Rough figures, taken from calculations and perturbed at random.

The value we adopt for the approximate r2SCAN+rVV10 with HSE06 band edges conduction offset (film less substrate) of La2SiO5(010) [P21/c] covered by GeS(100) [Pnma] is -2.47 eV.
Using approximate PBE0, we find that the transition level above valence band (+3/+2) for a nearest-neighbor V_Al–Y_Al pair in α-alumina (remark: the host may rearrange around Y_Al–v_Al(+3); Y_Al–v_Al(+2) can rearrange into a lower defect; the host may rearrange around Y_Al–v_Al(+2); Y_Al–v_Al can rearrange into a lower defect) is about 0.7 eV.
The approximate r2SCAN+rVV10 with HSE06 band edges functional places the conduction offset (film less substrate) for CaNb2O6(010) [Pbcn] covered by SrO2(001) [I4/mmm] at 0.2 eV.
For reference, the approximate r2SCAN meta-GGA energy relative to the main interface site (as an interstitial, in the interface) for Cl as an interstitial at the interface of Si0.5Ge0.5 on Si(111) (1.95×10¹⁴ per cm²) (remark: the alloy is an ordered stand-in) is about 0.00 eV.
The approximate HSE06 hybrid DFT result for the binding energy (positive if they attract) (between neutral defects) of a nearest-neighbor H_i–Na_Sn pair in α-tin monoxide (P4/nmm) is 1.7 eV.
Checked the approximate HSE06 hybrid DFT migration barrier (along [0 0 1]) for Cr diffusing interstitially in α-quartz germanium dioxide (q=+2, unpaired electrons: 4) and got 0.60 eV.
Within the approximate r2SCAN+rVV10 approximation, the work of separation for Cs(110) [Im-3m] on top of NiGe(101) [Pnma] takes the value about 1.60 J/m².
The entry for Fddd TiSi2(111) on F-43m CdTe(110) (remark: this method failed a lab check: a barrier's change between two metals on one substrate) records the approximate r2SCAN+rVV10 with HSE06 band edges hole barrier as about 0.8 eV.
For the binding energy (positive if they attract) (between neutral defects) for a nearest-neighbor V_O–N_O pair in cuprite (cuprous oxide), the approximate HSE06 hybrid DFT value is about 0.06 eV.
